Surrogate-model predictions

NdSF(001) deposited on SrN<sub>6</sub>(011) by estimated r²SCAN+rVV10 → work of separation 0.5 J/m²
Ta(110)–Ti-terminated CaTiO<sub>3</sub>(010) interface by estimated r²SCAN+rVV10 (remark: this method failed a lab check: a work of adhesion's change between two substrates) → work of separation 2.65 J/m²
tetragonal MoO<sub>2</sub>(101) deposited on ErNiSb(110) by estimated r²SCAN+rVV10 (remark: this method failed a lab check: work of separation) → work of separation 2.13 J/m²
Ti<sub>5</sub>Se<sub>4</sub>(100) deposited on hexagonal GaN(10-10) by estimated r²SCAN+rVV10 (remark: this method failed a lab check: work of separation) → work of separation 0.72 J/m²